According to ML-HSE06 hybrid DFT, the (110) surface of Cs2LiCo(GeN)6 [Fm-3m] (from the bulk band edges) has an ionisation energy of 4.0 eV.
At the ML-HSE06 hybrid DFT level, triclinic NbV3Fe6Mo3P6O38 [P1] shows a high-frequency dielectric constant of 4.0.
At the ML-HSE06 + SOC level, the interface of CdSe0.4375S0.5625 with Hg0.375Zn0.125Cd0.5Se0.5625Te0.4375 on a (001) GaSb substrate (remark: this method failed a lab check) shows a band offset VBM(CdS0.5625Se0.4375) − VBM(Hg0.375Zn0.125Cd0.5Se0.5625Te0.4375) of -0.8 eV.
According to ML-r2SCAN meta-GGA, Zr4CN [Imma] has a room-temperature resistivity of 43 μΩ·cm.
At the ML-DFT (PBEsol) level, tetragonal In2Sn [I4/mcm] shows an estimated bandgap energy of 0.0 eV.
At the ML-DFT (PBEsol) level, cubic TiCu4Sn [F-43m] shows a room-temperature resistivity of 57 μΩ·cm.
According to ML-r2SCAN meta-GGA, cubic BaSrYSbO6 [F-43m] has a formation energy of -2.9 eV per atom.
According to ML-r2SCAN+rVV10, CuAu(101) on HfC(001) (rock salt structure) (remark: this method failed a lab check) has a work of interfacial separation per unit area of 2.2 J m-2.
At the ML-r2SCAN+D3 level, amorphous As37Si10Te41Se12 (remark: a learned potential made the glass) shows a per-atom formation energy of 0.0 eV per atom.
According to ML-r2SCAN meta-GGA, CaGa2SnO6 [R-3] has an estimated bandgap energy of 3.8 eV.
At the ML-r2SCAN+rVV10 level, glassy Zn–Ge–Si–W–O (23 at.% Zn, 8.3 at.% Ge, 4.4 at.% Si, 4 at.% W and 60.3 at.% O) (remark: a learned potential made the glass) shows an energy of formation ΔE_f of -1.9 eV per atom.
At the ML-r2SCAN+rVV10 level, the (31-1) surface of Ca2Ba3O8 [C2/m] shows an ionisation energy of 4.0 eV.
At the ML-r2SCAN with HSE06 band edges level, diamond(001) covered by Hf5Ge3 (remark: this method failed a lab check) shows an electron injection barrier of 4.0 eV.
According to ML-r2SCAN meta-GGA, the (10-10) hexagonal CaC18 surface [P-62m] has a vacuum work function of 4.1 eV.
According to ML-r2SCAN+rVV10, the (0001) surface of In3Te2 [P-3m1] has a vacuum work function of 4.5 eV.
According to ML-r2SCAN with HSE06 band edges, Si(B) in monoclinic AsB2O4F [Cm] (remark: further charges may be stable) has an acceptor level (1-/0) above E_v of 4.2 eV.
At the ML-r2SCAN+rVV10 level, the LaInO3(100) [Pnma]/ThSe(100) [Fm-3m] interface (remark: this method failed a lab check) shows an interface separation energy of 2.2 J m-2.
At the ML-QSGW level, K2Pd3SnSe6 [P-3m1] shows an estimated bandgap energy of 2.1 eV.
According to ML-HSE06 hybrid DFT, the (001) triclinic NaLi7Bi8Te8I16 surface [P-1] (from the bulk band edges) has an ionisation energy of 6.1 eV.
According to ML-r2SCAN+rVV10, orthorhombic Rb2Te5 [Cmcm] has a m_h* of 0.4 m_0.
At the ML-r2SCAN meta-GGA level, Mg2Pd5P2 [P4/mmm] shows an incompressibility of 139 GPa.
At the ML-r2SCAN+rVV10 with HSE06 band edges level, P63/mmc MoS2(0001) on P63/mmc InGaO3(10-12) shows a band offset VBM(MoS2) − VBM(InGaO3) of 2.7 eV.
At the ML model of a dielectric-dependent hybrid + SOC level, LaAl0.25Y0.75O3/Sr0.5Pb0.5TiO3 on SrHf0.5Ge0.5O3(001) (remark: this method failed a lab check) shows a band offset VBM(LaAl0.25Y0.75O3) − VBM(Sr0.5Pb0.5TiO3) of -0.9 eV.
According to ML-r2SCAN meta-GGA, tetragonal CaZnO2 [I-42d] has an optical dielectric constant calculated with r2SCAN of 3.6.